Surrogate-model predictions for possibly hypothetical materials (not simulated directly):

ML-HSE06 hybrid DFT run on CuW3(PO4)4 in Pm finished: estimated band gap = 0.74 eV
ML-HSE06 hybrid DFT run on Cu2P3I in C2/c finished: estimated band gap = 1.14 eV
ML-HSE06 hybrid DFT run on V2TeS3 in R-3m finished: estimated band gap = 0.00 eV
ML-HSE06 hybrid DFT run on Mg2AgP in Cmcm finished: estimated band gap = 0.00 eV